Within ML-DFT-PBEsol, Pr$_5$B$_2$C$_5$ (space group C2/m) is found to have an electrical resistivity at 300 K of 71 μΩ-cm. Sc$_{12}$Al$_3$Fe$_7$Ge$_{14}$C$_3$ (space group P4/mmm) was studied in ML-DFT (r2SCAN), where its electrical resistivity at 300 K equals 92 μΩ-cm. Within ML-DFT-PBEsol, Mg8GaBi3Rh (space group Cmmm) is found to have an electrical resistivity at 300 K of 50 μΩ-cm. Within ML-DFT (r2SCAN), Nd$_2$Er$_3$Se$_6$ (space group C2/m) is found to have an electrical resistivity at 300 K of 32 μΩ-cm.